Properties predicted by machine learning

We ran ML-r2SCAN on TaZn2Bi8 (C2/m) and found that its RMS Fermi velocity is 4.93 ×10⁵ m/s.

When SrZrNi4Sn7 (Fm-3m) is calculated with ML-r2SCAN, the ρ is 7.72 g/cm3.

When RbClO2F2 (P42/mcm) is calculated with ML-r2SCAN, the vibrational free energy F_vib at T = 298 K is -4 meV/atom.

When cuspidine-type Pr4Ga2O9 (absolute temperature 300 K) is calculated with ML-r2SCAN, the Γ_4ph as a percentage of Γ_total for heat-carrying phonons is 10.1.

We ran ML-HSE06 on the (10-14) surface plane of Al(N3)3 (R-3) (from the bulk band edges) and found that its EA is 2.58 eV.

When trigonal tantalum hemicarbide (0001) grown on monoclinic zinc pyrovanadate (110) is calculated with ML-r2SCAN+rVV10, the interface dipole barrier is -0.15 eV.

We ran ML-HSE06 on the (100) surface plane of Gd2SiO5 (Cmc21) (from the bulk band edges) and found that its EA is 0.51 eV.

When a neutral vacant Au site in CoPdAu2 (P21/m) (Au-rich limit) is calculated with ML-r2SCAN, the change in net magnetic moment is 0.29 Bohr magnetons.

We ran ML-r2SCAN+rVV10 shifted to the HSE06 gap on Ga2GeS6 (C2/c) and found that its double refraction at long wavelengths is 0.143.

When Sc4VMn2 (R-3m) is calculated with ML-r2SCAN, the cohesive energy per atom is 3.89 eV/atom.

We ran ML-r2SCAN on CdAl2SiN4 (Pmn21) and found that its electronic band gap at the r2SCAN level without SOC is 3.10 eV.

We ran ML-r2SCAN on Ba5MgIn3Si3 (P-1) and found that its bulk resistivity times mean free path along the axis where the product is largest is 200 ×10⁻¹⁶ Ω m².

When RuCuSb6 (C2/m) is calculated with ML-r2SCAN, the resistivity–mean free path product (ρλ) is 36.0 ×10⁻¹⁶ Ω m².

We ran ML-r2SCAN on TiTa4Nb5 (P4/mmm) and found that its hyperbolic bandwidth is 0.000 eV.

We ran ML-r2SCAN on Zn2Ga2CuSe5 (C2/c) and found that its longitudinal elastic wave velocity (vl) is 4.21 km s⁻¹.

We ran ML-r2SCAN on Sr2ZnPo2O7 (P-421m) (absolute temperature 300 K) and found that its lattice thermal conductivity of a polycrystal with 100 nm grains is 1.03 W/(m K).